Task: estimate the ML-r2SCAN+rVV10 with HSE06 band edges result for a TiSi₂(010) [Fddd] contact on InPO₄(001) [Cmcm] (remark: this method failed a lab check).
Answer: Schottky barrier Φ_n 1.5 eV

Q: What does ML-r2SCAN+U give for V_O (q = 0) in FeMn₂(PO₄)₂·2H₂O [P1] (oxygen-rich environment)?
A: The ΔE_f is 4.0 eV.